# Values estimated by a neural network for known or invented materials (not simulated directly)

According to ML-r2SCAN+rVV10 with HSE06 band edges, Ir (001) on a LaOBr (001) substrate has an n-type barrier height of 1.93 eV.

According to ML-r2SCAN+rVV10 with HSE06 band edges, V (110) on a ScPO4 (100) substrate has an n-type barrier height of 1.91 eV.

According to ML-r2SCAN+rVV10 with HSE06 band edges, TiN(001) on BaF2(110) (fluorite structure) has an n-type barrier height of 1.92 eV.

According to ML-r2SCAN+rVV10 with HSE06 band edges, Fe (110) on a CaSnO3 (001) substrate has an n-type barrier height of 0.33 eV.

According to ML-r2SCAN+rVV10 with HSE06 band edges, Ni(111) on CaF2(111) (fluorite structure) has an n-type barrier height of 3.82 eV.

According to ML-r2SCAN+rVV10 with HSE06 band edges, Ir (111) on a Mg-terminated KMgF3 (001) substrate has an n-type barrier height of 5.43 eV.

At the ML-r2SCAN+rVV10 with HSE06 band edges level, K (110) on a corundum-structured Al2O3 (11−20) substrate shows an n-type barrier height of 2.00 eV.

At the ML-r2SCAN+rVV10 with HSE06 band edges level, CuPd (110) on a NaF (001) substrate shows an n-type barrier height of 4.36 eV.

According to ML-r2SCAN+rVV10 with HSE06 band edges, In(101) on Ga2O3(11−20) (corundum structure) has an n-type barrier height of 0.35 eV.

According to ML-r2SCAN+rVV10 with HSE06 band edges, Sn (100) on a LiCl (001) substrate has an n-type barrier height of 4.02 eV.

At the ML-r2SCAN+rVV10 with HSE06 band edges level, Pt (111) on a CaO (001) substrate shows an n-type barrier height of 3.37 eV.

At the ML-r2SCAN+rVV10 with HSE06 band edges level, Cu3Au (111) on an YPO4 (100) substrate shows an n-type barrier height of 3.78 eV.

At the ML-r2SCAN+rVV10 with HSE06 band edges level, Ag(111) on NaF(110) (rock salt structure) shows an n-type barrier height of 3.86 eV.

At the ML-r2SCAN+rVV10 with HSE06 band edges level, Bi (0001) on a KMgF3 (110) substrate shows an n-type barrier height of 3.63 eV.

At the ML-r2SCAN+rVV10 with HSE06 band edges level, Cu3Au (111) on a CeO2 (110) substrate shows an n-type barrier height of 0.99 eV.

According to ML-r2SCAN+rVV10 with HSE06 band edges, Y(0001) on LaPO4(010) (monazite structure) has an n-type barrier height of 2.19 eV.

At the ML-r2SCAN+rVV10 with HSE06 band edges level, Ce(001) on SrO-ended SrTiO3(001) (cubic perovskite structure) shows an n-type barrier height of 0.01 eV.

According to ML-r2SCAN+rVV10 with HSE06 band edges, Re (0001) on a GaN (11−20) substrate has an n-type barrier height of 1.10 eV.

According to ML-r2SCAN+rVV10 with HSE06 band edges, NiAl (110) on a Si2N2O (110) substrate has an n-type barrier height of 4.05 eV.

At the ML-r2SCAN+rVV10 with HSE06 band edges level, W (110) on a LaScO3 (010) substrate shows an n-type barrier height of 2.29 eV.

At the ML-r2SCAN+rVV10 with HSE06 band edges level, Ti (0001) on a Sc2O3 (110) substrate shows an n-type barrier height of 1.14 eV.

According to ML-r2SCAN+rVV10 with HSE06 band edges, NiAl (110) on a Ta3N5 (110) substrate has an n-type barrier height of 0.38 eV.

At the ML-r2SCAN+rVV10 with HSE06 band edges level, Pt3Sn(111) on SnO2-ended BaSnO3(001) (cubic perovskite structure) shows an n-type barrier height of 0.58 eV.

At the ML-r2SCAN+rVV10 with HSE06 band edges level, Au(001) on YOF(0001) (rhombohedral oxyfluoride structure) shows an n-type barrier height of 3.90 eV.